Estimated by a model fitted to DFT

surrogate HSE06 predicts that a nearest-neighbor pair of a Si vacancy and a P_C substitution in 4H-SiC has an association energy for P_C(+1) + v_Si(-1) → P_C–v_Si(0) of 2.44 eV.
surrogate HSE06 predicts that C on O's site next to a vacancy of Zr in monoclinic ZrO2 has a binding energy of the pair in charge state -2 of 3.85 eV.